Rough figures, taken from calculations and perturbed at random

[approximate HSE06 hybrid DFT] zincblende SiC, substitutional phosphorus impurity at the silicon site adjacent to a substitutional nitrogen impurity at the carbon site (P_Si–N_C): transition level above valence band (+2/0) = 2.24 eV
[approximate HSE06 hybrid DFT] monoclinic ZrO2, substitutional hafnium impurity at the zirconium site adjacent to a substitutional chlorine impurity at the oxygen site (Hf_Zr–Cl_O) (remark: Cl_O–Hf_Zr(+3) has rearranged away from the named sites; the host may rearrange around Cl_O–Hf_Zr(+3)): transition level above valence band (+3/+1) = 0.63 eV